Formula & Symmetry & System & Functional & Remark & Result \\
\hline
Cs2BiTeO4(VO4) & Ibca & - & ML-r²SCAN & without LO-TO splitting & top optical phonon 887 cm⁻¹ \\
amorphous In22Sb21Ge13Se44 & - & - & ML-r2SCAN+rVV10 & a learned potential made the glass & density 5.53 g/cm³ \\
YBiO$_{4}$ & P2/c & Cl substitutional on O & ML-r2SCAN with HSE06 band edges & further charges may be stable & transition level above valence band (+1/0) 2.14 eV \\
BiSb$_{7}$Te$_{12}$ & C2/m & Ga substitutional on Bi & an ML model of the study of a defect (r2SCAN+rVV10, against HSE06's band edges) & further charges may be stable & defect's formation energy in mid-gap, under the growth that favours it 0.13 eV \\
CdBeS2 & I-42d & - & ML-r²SCAN & - & electronic permittivity 5.37 \\
CsBa4Na5Sr2Bi6 & P-1 & - & ML-HSE06 & - & predicted band gap 1.00 eV \\
Te$_{4}$Ir$_{4}$Rh$_{2}$O$_{19}$ & I23 & - & ML-r²SCAN & - & predicted band gap 0.09 eV \\
TiMnB$_{2}$ & Pnma & (201) face & ML-r²SCAN & - & work function 4.27 eV \\
BiScTe$_{3}$ & R3c & temp. 300 K & ML-r²SCAN & - & isotopically pure lattice thermal conductivity 1.50 W/(m K) \\
amorphous Zr62Bi21Ti17 oxide & - & - & ML-r2SCAN with HSE06's shift & a learned potential made the glass; this method failed a lab check & predicted Tauc gap 4.00 eV \\
ordered Cs$_{0.25}$Rb$_{0.75}$LuO$_{2}$ & R$\bar{3}$m & Cs_Lu + Lu_Cs antisite pair, charge: 0 & ML-r²SCAN & - & energy to exchange two nearby atoms 3.40 eV \\
interface of InAs with In$_{0.25}$Al$_{0.75}$As$_{0.3125}$Sb$_{0.6875}$, (110) orientation, at the in-plane lattice constant of InAs & - & - & ML-HSE06 + SOC & this method failed a lab check & hole barrier from the first layer into the second -0.20 eV \\